# Surrogate-model predictions (not first-principles results)

Calculations on a H interstitial defect in tetragonal YOBr [P4/nmm] (at the defect's most favorable μ limit) with ML-r2SCAN+rVV10 with HSE06 band edges (remark: further charges may be stable) yield a defect formation energy at mid-gap of 1.9 eV.
Calculations on the (12-32) face of rhombohedral MnZrScGe3 [R3m] with ML-r2SCAN meta-GGA yield an E_surf of 1.3 J/m².
With ML-r2SCAN meta-GGA, we obtain for a film of largely disordered Cd on a-ZrO2 (remark: a learned potential made the glass; this method failed a lab check) an EWF of 3.9 eV.
Calculations on triclinic PbAsO3 [P-1] with ML-HSE06 hybrid DFT yield an optical dielectric constant of 4.2.